Machine-learning estimates, not calculations

In4Sn3O12(001)/Y2SiO5(11-1) junction; ML-estimated r2SCAN+rVV10; interfacial work of separation 1.88 J/m2
Ta2AlC(0001)/rhombohedral LaAlO3(11-20) junction; ML-estimated r2SCAN+rVV10 (remark: this method failed a lab check: work of separation); interfacial work of separation 2.07 J/m2
CoSn2(101)/CrB(111) junction; ML-estimated r2SCAN+rVV10; interfacial work of separation 2.34 J/m2
TiAl(101)/CoSi2(110) (fluorite structure); ML-estimated r2SCAN+rVV10 (remark: this method has passed no lab check, and failed one on pairs that react); interfacial work of separation 3.57 J/m2